Rough figures, taken from calculations and perturbed at random.

As for C on Al's site next to a vacancy of O in alpha-Al2O3 (R-3c) (remark: C_Al–v_O(-2) can rearrange into a lower defect; C_Al–v_O(-4) can rearrange into a lower defect; C_Al–v_O(-4) may not be converged; C_Al–v_O can rearrange into a lower defect; the host may rearrange around C_Al–v_O(-4)), the E(4-/2-) - E_VBM with approximate r2SCAN meta-GGA comes out at about 6.50 eV.
Property: ideal work of separation with unrelaxed surfaces; system: crystalline ZrC on amorphous HfO2 with 4.5 O/nm² between them (remark: a learned potential made the glass); approximate r2SCAN meta-GGA value: 2.8 J/m2.
Evaluating the association energy for (Cu_Zn-Hᵢ)• formed from Cu_Zn× + Hᵢ• (> 0 is attractive) for a defect pair of a substitutional Cu impurity at the Zn site and a H interstitial defect in wurtzite zinc oxide (P6₃mc, No. 186) with approximate r2SCAN meta-GGA gives about 0.77 eV.
For 1L-MoS₂/1L-ZrS₃, the conduction band offset (MoS₂ relative to ZrS₃) at the approximate r2SCAN+rVV10 with HSE06 band edges level of theory is 0.15 eV.
For a defect pair of a substitutional Sc impurity at the Zr site and a F interstitial defect in monoclinic zirconium dioxide (remark: Sc_Zr–F_i can rearrange into a lower defect; F_i can rearrange into a lower defect), approximate HSE06 hybrid DFT gives the association energy for E_F at the CBM (> 0 is attractive) as about 0.24 eV.
We consider a W-site vacancy in 2H-tungsten diselenide (P6₃/mmc, No. 194) (remark: at or just beyond a band edge in HSE06), for which the approximate r2SCAN meta-GGA E(0/+) - E_VBM is about -0.23 eV.
Based on approximate HSE06 hybrid DFT, the association energy for neutral defects (> 0 is attractive) for a defect pair of a substitutional La impurity at the Hf site and a substitutional Mg impurity at the Hf site in HZO (Pc, No. 7, ordered mixed crystal) (remark: the host may rearrange around Mg_Hf(0)) is estimated at about 1.67 eV.
Approximate HSE06 hybrid DFT predicts the association energy for neutral defects (> 0 is attractive) for a defect pair of a substitutional Al impurity at the Si site and a H interstitial defect in sinoite (disilicon dinitride oxide) to be 4.40 eV.
In the case of an interstitial chlorine atom at the interface of In₀.₅Al₀.₅As grown on (001)-oriented In₀.₅Ga₀.₅As (areal density 1.44 × 10¹⁴ cm⁻²), the relative energy of the interface interstitial (main interface site as zero) from approximate HSE06 hybrid DFT is 0.03 eV.
As for silicon contacted by amorphous Ti₀.₅₀Si₀.₅₀ (sample 22) with B in place of Si at site 1 of plane 2 (4 neighboring Si atoms), the segregation energy ΔE_seg vs. bulk with approximate HSE06 + SOC comes out at about -0.70 eV.
